{"formula": "titanium nickel arsenide TiNi2As2", "sg": "P4/nmm", "xc": "ML-r2SCAN", "ρ(300 K) [micro-ohm cm]": 55}
{"formula": "intermetallic SrRh2Al10", "sg": "Cmcm", "xc": "ML-r2SCAN", "ρ(300 K) [micro-ohm cm]": 33.2}
{"formula": "intermetallic Sr2Cu3Zr8Al6", "sg": "R-3m", "xc": "ML-r2SCAN", "ρ(300 K) [micro-ohm cm]": 108}
{"formula": "intermetallic LiIn6Ga", "sg": "Fm-3m", "xc": "ML-r2SCAN", "ρ(300 K) [micro-ohm cm]": 16.9}